Rough figures, taken from calculations and perturbed at random.

The approximate r²SCAN+rVV10 with HSE06 band edges band offset CBM(film) − CBM(substrate) for the P2₁/c La₂Si₂O₇ (011)/Pm3̄m PbTiO₃ (110) heterojunction is 2.4 eV.
For the ZnSTe (Te fraction 0.625)–Zn₀.₁₈₇₅Mg₀.₈₁₂₅S₀.₅₆₂₅Te₀.₄₃₇₅ heterointerface (substrate: InP(110)), the band offset VBM(first layer) − VBM(second layer) expected from approximate HSE06+SOC is 0.56 eV.
With exchange and correlation described by approximate HSE06, the (2+/+) level's depth below the conduction band minimum for Si on Ga's site next to Sn on Ga's site in zinc-blende GaAs (F-43m) (remark: at or just beyond a band edge in HSE06) is about -0.20 eV.
For the unrelaxed interfacial separation energy per unit area of a-Al₂O₃ with a crystalline Ti overlayer, with 2 interfacial O atoms per nm² (remark: a learned potential made the glass), approximate r2SCAN yields 3.9 J m⁻².
Property: migration barrier in all three dimensions; system: Ni hopping between interstitial positions in 3C-silicon carbide (charge state 0); approximate HSE06 value: 1.97 eV.
Our approximate HSE06 estimate of the band offset shift (In₀.₂₅Ga₀.₇₅As − GaAs) for Sc in place of Ga or In at the interface of In0.25Ga0.75As on GaAs(001) (1.56×10¹⁴ per cm²) is 0.00 eV.
Note that the approximate HSE06 binding energy E_b (neutral defects, energy released on pairing) for a F–vacancy defect pair (FO–VSr) in antiferrodistortive strontium titanate (remark: sensitive to the host's soft mode; the perfect host can distort, which the reference lacks; the host may rearrange around v_Sr(0)) is 2.3 eV.
Property: band offset VBM(film) − VBM(substrate); system: the I4/mmm Cs₂HgO₂ (001)/P4₂/mnm MgF₂ (100) heterojunction; approximate r²SCAN+rVV10 with HSE06 band edges value: 8.22 eV.
Result for a Sc–Sn defect pair (ScHf–SnHf) in monoclinic hafnium oxide, approximate HSE06 level, (-/3-) level's depth below the conduction band minimum: about 0.66 eV.
Our approximate r2SCAN estimate of the unrelaxed interfacial separation energy per unit area for a-ZrO₂ with a PdW overlayer (remark: a learned potential made the glass) is about 1.22 J m⁻².
